At the ML model of a learned potential level, melt-quenched amorphous Si–Al–Y–O (26.1 at.% Si, 4.9 at.% Al, 3.8 at.% Y and 65.2 at.% O) shows a density (d) of 2.54 g/cm3.
At the ML-r²SCAN+rVV10 level, melt-quenched amorphous B0.58Si0.28Lu0.14O1.64 (remark: a learned potential made the glass) shows a formation energy per atom of -2.83 eV per atom.
According to ML-r2SCAN, melt-quenched amorphous H0.46P0.31Ti0.23 (remark: a learned potential made the glass; the modulus is about 15% above a fully relaxed glass's) has an elastic modulus of 79 GPa.
According to ML-r2SCAN, the (211) surface of Co2TaSi (space group Fm-3m) has a work function Φ of 4.28 eV.